Estimated by a model fitted to DFT

We ran estimated HSE06 on F substituting for C paired with N in place of one Si atom in 4H-SiC and found that its binding energy (attraction positive) for F_C(0) + N_Si(-1) → F_C–N_Si(-1) is 3.17 eV.
We ran ML-estimated HSE06 on Ta in place of one Al atom paired with an O atom at an interstitial site in theta-Al2O3 and found that its binding energy of the +2 complex is 0.28 eV.
We ran ML-predicted HSE06 on a complex of substitutional Al on the Hf sublattice and Lu in place of one Hf atom in monoclinic HfO2 (P21/c) and found that its complex binding energy with E_F at mid-gap is -0.01 eV.
We ran estimated HSE06 on Sc on Mg's site next to interstitial Be in rock-salt MgO and found that its binding energy with the Fermi level at the valence band's top is -0.98 eV.